Estimated by a model fitted to DFT

formula	theory	remark	work of separation [J/m²]
Pm-3n V3Ge(100) on Pnna GeAsSe(001)	ML-r2SCAN+rVV10	this method failed a lab check: work of separation	2.4
P42/mnm TiO2(100) on I41/amd ScPO4(110)	ML-r2SCAN+rVV10	-	1.4
Rh(001) on Si-ended La2SiO5(010) (X1 oxyorthosilicate structure)	ML-r2SCAN+rVV10	this method failed a lab check: a work of adhesion's change between two substrates	1.2
AlB2(0001)/BaZnOS(010) interface	ML-r2SCAN+rVV10	this method failed a lab check: work of separation	0.6